Approximate values from a learned model for materials that may not exist:

cubic V (110)/trigonal BaMg2Bi2 (0001) stack by ML-r²SCAN+rVV10 with HSE06 band edges (remark: this method failed a lab check) → electron barrier 0.09 eV
BaNi [Cmcm, no. 63], (010) surface plane by ML-r²SCAN+rVV10 → work function 2.26 eV